Values estimated by a neural network for possibly hypothetical materials:

| Compound | Functional | Result |
|---|---|---|
| ZnGa2O4 (100)/RbBr (100) heterostructure | ML-r²SCAN+rVV10 with HSE06 band edges | valence-band edge of ZnGa2O4 above that of RbBr -0.8 eV |
| SrSnO3 (001)/B6O (01-12) heterostructure | ML-r²SCAN+rVV10 with HSE06 band edges | valence-band edge of SrSnO3 above that of B6O -2.5 eV |
| Bi2Al4O9 (010)/AlP (110) heterostructure | ML-r²SCAN+rVV10 with HSE06 band edges | valence-band edge of Bi2Al4O9 above that of AlP -1.8 eV |
| Cu2GeSe3 (010)/MgMoO4 (010) heterostructure | ML-r²SCAN+rVV10 with HSE06 band edges | valence-band edge of Cu2GeSe3 above that of MgMoO4 3.4 eV |
| MoO3 (100)/MnPS3 (001) heterostructure | ML-r²SCAN+rVV10 with HSE06 band edges | valence-band edge of MoO3 above that of MnPS3 -2.1 eV |
| Fd-3m Ge(110) on P63/mmc GaS(0001) | ML-r²SCAN+rVV10 with HSE06 band edges | valence-band edge of Ge above that of GaS 1.5 eV |
| ScNiSb (110)/CuGaSe2 (110) heterostructure | ML-r²SCAN+rVV10 with HSE06 band edges | valence-band edge of ScNiSb above that of CuGaSe2 0.7 eV |
| Ba2ZnSb2 (010)/Na2PtO2 (001) heterostructure, coincidence cell 2 | ML-r²SCAN+rVV10 with HSE06 band edges | valence-band edge of Ba2ZnSb2 above that of Na2PtO2 1.6 eV |